Estimates, from a fitted model

La4Fe2O9 (RT): ML-estimated bulk modulus = 124 GPa
One useful number: FePtNi has an ML-estimated modulus of compression of 190 GPa.